Estimates from a network trained on simulations (not simulated directly)

1. Nb5Co3 (P4/mmm): ML-r²SCAN energy of the lowest non-ferromagnetic order relative to the ferromagnetic state 14 meV per magnetic atom
2. Eu₃Pd₂ (P4/mbm, No. 127): ML-r2SCAN+rVV10 energy of the lowest non-ferromagnetic order relative to the ferromagnetic state 21 meV per magnetic atom